Estimates, from a fitted model

Sr2NdNbO6 has an ML-estimated band gap of 3.9 electron-volts.
InIO2F2 has an ML-estimated band gap of 3.3 electron-volts.
SrFe2Ge2 has an ML-estimated modulus of compression of 73 gigapascals.
B6S has an ML-estimated modulus of compression of 270 gigapascals.